{"compound": "Te₃Ir₉Rh₂W₃", "space_group": "P2/m", "method": "ML-r2SCAN", "interband imaginary permittivity ε″ at 1 eV": 37.5}
{"compound": "Zn₅Te₃", "space_group": "I4/mcm", "method": "ML-r2SCAN", "interband imaginary permittivity ε″ at 1 eV": 4.99}
{"compound": "SnCuBa₂", "space_group": "P2₁/m", "method": "ML-r2SCAN", "interband imaginary permittivity ε″ at 1 eV": 15.1}
{"compound": "Al₂GaZr₆", "space_group": "C2/c", "method": "ML-r2SCAN", "interband imaginary permittivity ε″ at 1 eV": 36.4}
{"compound": "IrReB₂", "space_group": "Amm2", "method": "ML-r2SCAN", "interband imaginary permittivity ε″ at 1 eV": 22.6}
{"compound": "In₂Ti₃Y₃N₄", "space_group": "Fmmm", "method": "ML-r2SCAN", "interband imaginary permittivity ε″ at 1 eV": 26.8}
{"compound": "Nb₃AuLa₂", "space_group": "P4/mmm", "method": "ML-r2SCAN", "interband imaginary permittivity ε″ at 1 eV": 46.5}
{"compound": "RhPt₅AlLaSr₂", "space_group": "R3̄m", "method": "ML-r2SCAN", "interband imaginary permittivity ε″ at 1 eV": 37.8}
{"compound": "Bi₂SnSr", "space_group": "R3m", "method": "ML-r²SCAN+rVV10", "interband imaginary permittivity ε″ at 1 eV": 19.3}
{"compound": "NiAc₄Se₃", "space_group": "Cmmm", "method": "ML-r²SCAN+rVV10", "interband imaginary permittivity ε″ at 1 eV": 17.6}
{"compound": "Sc₆SbAs₂Se₃", "space_group": "C2/m", "method": "ML-r²SCAN+rVV10", "interband imaginary permittivity ε″ at 1 eV": 5.8}
{"compound": "RuZr₄Sc", "space_group": "C2/m", "method": "ML-r2SCAN", "interband imaginary permittivity ε″ at 1 eV": 40.3}